| Compound | Symmetry | System | Theory | Remark | Result |
|---|---|---|---|---|---|
| largely disordered Au3Pb on amorphous Al2O3 with 4.5 O/nm² between them | - | - | ML-r²SCAN | a learned potential made the glass | unrelaxed work of separation 2.0 J/m² |
| I41/amd ScPO4(110) on F-43m GaN(110) | - | - | ML-r2SCAN+rVV10 | this method failed a lab check | work of separation 0.9 J/m² |
| PaCaLi2F8 | I-4 | - | ML-r²SCAN | - | formation energy -3.9 eV per atom |
| SnCaK2Te4 | I-42m | - | ML-HSE | - | predicted band gap 1.7 eV |
| Ga2ZnGeAs4 | I-4 | - | ML-r²SCAN | - | shear modulus 46 GPa |
| NbInSr4O8 | P2_1/c | - | ML-r²SCAN | - | electron effective mass 1.6 electron masses |
| a-Li0.74Mg0.26O0.63 | - | - | ML-r2SCAN with HSE06's shift | a learned potential made the glass; this method failed a lab check | predicted Tauc gap 4.6 eV |
| MgTl3F6 | Pnn2 | - | ML-HSE | - | electronic permittivity 3.1 |
| Ca(111) [Fm-3m] contact on Li2O(111) [Fm-3m] | - | - | ML-r2SCAN+rVV10 with HSE06 band edges | this method failed a lab check | electron barrier 3.5 eV |
| Ir3Ta4 | R-3m | - | ML-r²SCAN | - | plasma frequency 4.5 eV |
| amorphous La31Fe26Ti26Si17 oxide | - | - | ML-r2SCAN with HSE06's shift | a learned potential made the glass; this method failed a lab check | predicted Tauc gap 4.3 eV |
| a-B0.64Ni0.25Co0.11 | - | - | ML-r²SCAN | a learned potential made the glass | density 6.4 g/cm³ |
| Cu2Ge | P-62m | - | ML-r2SCAN+rVV10 | - | formation energy 0.1 eV per atom |
| Be2GeON2 | Cc | - | ML-r²SCAN | - | static dielectric constant 9 |
| amorphous La50Si42Sc8 oxide | - | - | ML-r2SCAN with HSE06's shift | a learned potential made the glass; this method failed a lab check | predicted Tauc gap 6.1 eV |
| NbInSr2O6 | Fm-3m | vacancy on the Sr sublattice, in the growth that favours it most | ML-r2SCAN with HSE06 band edges | further charges may be stable | formation energy with Fermi level in mid gap 0.2 eV |
| TiSnMo2O10 | R3 | interstitial Sn, in the growth that favours it most | ML-r2SCAN with HSE06 band edges | further charges may be stable | formation energy with Fermi level in mid gap -0.9 eV |
| CdMgS (25% Cd)/MgTe heterojunction on Ge(110) | - | - | ML-HSE06 + SOC | this method failed a lab check | electron barrier from the first layer into the second 0.2 eV |
| SnPb2S3 | Cc | - | ML-r²SCAN | - | predicted band gap 0.9 eV |
| Al2InAs3 | Cc | - | ML-r²SCAN | - | mean lattice thermal conductivity with one isotope of each element at 300 K by the Boltzmann equation in r2SCAN 21 W/(m K) |
| La2HfN3 | Immm | - | ML-r²SCAN | - | shear modulus 88 GPa |
| Sr0.5Pb0.5Zr0.5Hf0.5O3/CaZr0.75Sn0.25O3 on SrTiO3(001) | - | - | an ML model of a dielectric-dependent hybrid + SOC | this method failed a lab check | electron barrier from the first layer into the second 1.2 eV |
| a-S0.6Ge0.29Sb0.11 | - | - | ML-r2SCAN+rVV10 | a learned potential made the glass | density 3.3 g/cm³ |
| amorphous W0.83B0.09Si0.08 alloy | - | - | ML-r²SCAN | a learned potential made the glass | formation energy 0.3 eV/atom |